Approximate values: calculated results with some random noise added.

With exchange and correlation described by approximate DFT-HSE06, the Eb (Fermi level at the valence band maximum, positive means attraction) for the complex formed by Cl on the O site and the Zn vacancy in ZnO (zinc oxide) is 1.00 eV.
For the complex formed by N on the O site and P on the Si site in tetragonal ZrSiO4 (I4_1/amd) (remark: N_O–P_Si(+5) may not be converged; the host may rearrange around N_O–P_Si(+5); the host may rearrange around N_O(+4)), we find the approximate PBE0 Eb (N_O^{4+} + P_Si^{+} → (N_O-P_Si)^{5+}, positive means attraction) to be about -2.26 eV.
The approximate DFT-HSE06 Eb (Fermi level at the conduction band minimum, positive means attraction) for the complex formed by a substitutional Au atom and a Cr interstitial defect in Si is 1.8 eV.
For the Eb (N_Te^{-} + V_Te^{2+} → (N_Te-V_Te)^{+}, positive means attraction) of N on Te's site next to a vacancy of Te in ZnTe (F-43m) (remark: N_Te–v_Te can rearrange into a lower defect; v_Te can rearrange into a lower defect), approximate DFT-r2SCAN yields 0.80 eV.
Applied to the complex formed by the O vacancy and a H interstitial defect in wurtzite BeO, approximate DFT-HSE06 gives the Eb (V_O^{2-} + H_i^{-} → (V_O-H_i)^{3-}, positive means attraction) as about 0.9 eV.
Approximate DFT-r2SCAN predicts the Eb (Al_Si^{0} + Al_Si^{0} → (Al_Si-Al_Si)^{0}, positive means attraction) for the complex formed by Al on the Si site and Al on the Si site in zircon-type ZrSiO4 to be -0.09 eV.
For reference, the approximate PBE0 Eb (N_O^{0} + N_O^{+} → (N_O-N_O)^{+}, positive means attraction) for the complex formed by N on the O site and N on the O site in hafnon (HfSiO4) is 2.2 eV.
The approximate DFT-HSE06 number for the Eb (Fermi level at the conduction band minimum, positive means attraction) of the complex formed by N on the S site and Re on the W site in 2H-WS2 (remark: the donor level of Re_W is probably too deep) is about -0.26 eV.
Result for Ca on Hf's site next to Sn on Hf's site in monoclinic HfO2 (P21/c) (remark: the host may rearrange around Ca_Hf–Sn_Hf(0); the host may rearrange around Ca_Hf(0)), approximate DFT-HSE06 level, Eb (Ca_Hf^{0} + Sn_Hf^{0} → (Ca_Hf-Sn_Hf)^{0}, positive means attraction): 0.2 eV.
